# Neural-network predictions for possibly hypothetical materials (not simulated directly)

ML-r2SCAN+rVV10 run on ZrV(PO4)3 (R3c) (remark: without LO-TO splitting) finished: top zone-centre optical mode = 1259 cm-1
ML-DFT (r2SCAN) run on Tl2Sr4Cu2HgO10 (I4/mmm) finished: B0 = 104 GPa
ML-r2SCAN+rVV10 run on ZnBeSe2 (I-42d), temperature: 300 finished: isotopically pure average lattice thermal conductivity at 300 K (r2SCAN, BTE) = 20.3 W/mK
ML-DFT (r2SCAN) run on Sc2Rh2Si (C2/c) finished: intraband plasma frequency = 2.87 eV
ML-r2SCAN+rVV10 run on SrH(OH) (P21/m) finished: G-modulus = 22.7 GPa
ML-r2SCAN+rVV10 run on CsBS2 (C2/c) finished: G-modulus = 7.4 GPa
ML-hybrid DFT (HSE06) run on Zn5OS4 (R3m), V_Zn center (remark: further charges may be stable) finished: E(-1/0) - E_VBM = 0.83 eV
ML-DD-r2SCANH with spin-orbit coupling run on PbAl8Ti7O28 (lead aluminum titanium oxide) (P1) finished: estimated band gap Eg = 5.57 eV
ML-r2SCAN+rVV10 with HSE06 band edges run on Ca (111)–MgO (001) interface finished: electron barrier height = 2.08 eV
ML-r2SCAN+rVV10 run on KInThBr6 (potassium indium thorium bromide) (P-31c) finished: ΔEf = -1.68 eV per atom
ML-r2SCAN+rVV10 run on KTlZrS3 (potassium thallium zirconium sulfide) (P21/m), (010) surface finished: γ_surf = 0.41 J m-2
ML-DFT (r2SCAN) run on intermetallic Mg4Ag5Ga2 (P2/m) finished: intraband plasma frequency = 5.97 eV
an ML model of a dielectric-dependent hybrid + SOC run on PbTi0.25Ge0.75O3/LaAlO3 on BaZrO3(001) (remark: this method failed a lab check) finished: VBO (PbTi0.25Ge0.75O3 relative to LaAlO3) = 0.71 eV
ML-r2SCAN+rVV10 run on MgGe2Se5 (P21212), temperature: 300 finished: isotopically pure average lattice thermal conductivity at 300 K (r2SCAN, BTE) = 2.09 W/mK
ML-r2SCAN+rVV10 run on iron monoselenide (FeSe) (P4/nmm) finished: αV/3 at 300 K = 14.6 ppm/°C
ML-r2SCAN+rVV10 run on TlPrTe4 (thallium praseodymium telluride) (P4/nbm), (Tl_Te + Te_Tl) defect complex, charge: 0 finished: energy required to interchange two atoms on nearby lattice sites = 1.73 eV
ML-r2SCAN+rVV10 run on Ti2O3 (0001)/CuInSe2 (110) junction (remark: this method failed a lab check) finished: work per unit area to separate the interface into two free surfaces = 1.53 J m-2
ML-r2SCAN+rVV10 run on intermetallic Ba2In3Zn3 (Pmmm) finished: B0 = 38.4 GPa
ML-r2SCAN+rVV10 with HSE06 band edges run on SnTe (110) covered by RbTbS2 (10-14) (remark: 4f levels left out) finished: VBO (RbTbS2 relative to SnTe) = -1.85 eV
ML-DFT (r2SCAN) run on Ba5Si2N6 (Cc) finished: electron effective mass m* = 0.82 m₀
ML-r2SCAN+rVV10 run on monolayer SnS2 on graphite finished: work of separation without relaxation = 0.28 J m-2
ML-DFT (r2SCAN) run on intermetallic LiNd2Ir2 (Immm) (remark: 4f levels left out) finished: estimated band gap Eg = 0.00 eV
ML-r2SCAN+rVV10 run on amorphous La48Hf30Zr22 oxide (remark: a learned potential made the glass) finished: E-modulus = 105 GPa
ML-r2SCAN with HSE06 band edges run on Nb2Pd3Se8 (Pbam), W on Nb's site, in the growth that favours it most (remark: further charges may be stable) finished: defect formation energy E^f for a mid-gap Fermi level = 0.20 eV